Approximate values from a learned model.

| Compound | Space group | Case | Method | Surface energy [J/m2] |
|---|---|---|---|---|
| MnPdGe | P6̄2m, hexagonal | (112̄1) slab | ML-DFT (r2SCAN) | 1.08 |